Rough figures, taken from calculations and perturbed at random

We ran approximate HSE06 on the F-vacancy pair (F_{O}–v_{O}) in alpha-Al2O3 in R-3c, rhombohedral and found that its Ec − ε(+3/+2) is 4.74 eV.

When Sc on Al's site next to a vacancy of N in wurtzite AlN in P63mc is calculated with approximate HSE06, the Ec − ε(+2/+1) is 4.75 eV.